Rough figures, taken from calculations and perturbed at random.

Estimated E_bind (neutral defects, positive means attraction) for a Si-on-C antisite defect complexed with the N interstitial in 4H-CSi (P63mc) (remark: Si_C–N_i(0) is lower with its parts further apart; Si_C–N_i can rearrange into a lower defect; N_i can rearrange into a lower defect) (approximate DFT-HSE06): about 0.1 eV.
In the case of an Al dopant on a Ga site complexed with a Ge dopant on a Ga site in wurtzite GaN, the E_bind (neutral defects, positive means attraction) from approximate DFT-HSE06 is -0.13 eV.
With approximate DFT-HSE06, the E_bind (neutral defects, positive means attraction) for a Ge dopant on an Al site complexed with a Ti dopant on an Al site in wurtzite AlN is about 0.81 eV.
At the approximate DFT-HSE06 level, the E_bind (neutral defects, positive means attraction) for a Si dopant on a La site complexed with a missing La atom in A-type La2O3 (remark: the host may rearrange around Si_La–v_La(0); Si_La–v_La can rearrange into a lower defect; the host may rearrange around v_La(0)) is 3.97 eV.
Based on approximate DFT-HSE06, the E_bind (neutral defects, positive means attraction) for a Ga dopant on a Zn site complexed with a Si dopant on a Zn site in wurtzite OZn (P63mc) is estimated at -1.09 eV.
The E_bind (neutral defects, positive means attraction) that approximate DFT-HSE06 assigns to a F dopant on an O site complexed with a missing Zr atom in zircon-type O4SiZr (remark: the host may rearrange around v_Zr(0)) is about 5.8 eV.
For reference, the approximate DFT-HSE06 E_bind (neutral defects, positive means attraction) for a N dopant on an As site complexed with a Se dopant on an As site in cubic AsGa is about -0.17 eV.
The approximate DFT-HSE06 functional places the E_bind (neutral defects, positive means attraction) for a missing Al atom complexed with the H interstitial in rhombohedral AlLaO3 (remark: the host may rearrange around v_Al–H_i(0)) at 6.58 eV.
For La on Sr's site next to Na on Sr's site in tetragonal SrTiO3 (I4/mcm) (remark: sensitive to the host's soft mode; the perfect host can distort, which the reference lacks), the approximate DFT-HSE06 E_bind (neutral defects, positive means attraction) is 2.72 eV.
With approximate DFT-HSE06, the E_bind (neutral defects, positive means attraction) for an Al dopant on a Zn site complexed with a missing In atom in GaInO4Zn (P2/m, ordered alloy structure) (remark: Al_Zn–v_In(0) can rearrange into a lower defect; Al_Zn–v_In can rearrange into a lower defect; the host may rearrange around v_In(0)) is about 2.52 eV.
System: Ge on Ga's site next to Sn on Ga's site in wurtzite GaN (P63mc); functional: approximate DFT-HSE06; E_bind (neutral defects, positive means attraction): about -0.76 eV.
The approximate DFT-HSE06 E_bind (neutral defects, positive means attraction) for a Be dopant on an In site complexed with a Zn dopant on an In site in zinc-blende InP (remark: the host may rearrange around Be_In–Zn_In(0)) is about 0.69 eV.
Estimated E_bind (neutral defects, positive means attraction) for As on Si's site next to interstitial O in zinc-blende SiGe (F-43m, an ordered alloy) (remark: As_Si–O_i(+1) can rearrange into a lower defect) (approximate DFT-HSE06): -0.21 eV.
For a Mg dopant on a Ga site complexed with a Ga self-interstitial in beta-Ga2O3, we find the approximate DFT-HSE06 E_bind (neutral defects, positive means attraction) to be about 4.01 eV.
